{"formula": "tetragonal Y2CoPt3Sb4", "sg": "P-4m2, #115", "xc": "ML-DFT-r2SCAN", "K_0 [GPa]": 114}
{"formula": "orthorhombic La2CrO5", "sg": "Pnma, #62", "xc": "ML-r2SCAN+U", "K_0 [GPa]": 115}
{"formula": "rhombohedral TiV2WO10", "sg": "R3c, #161", "xc": "ML-r2SCAN+rVV10", "K_0 [GPa]": 55}
{"formula": "rhombohedral La6SbTe3Pd2S3", "sg": "R-3m, #166", "xc": "ML-r2SCAN+rVV10", "K_0 [GPa]": 67}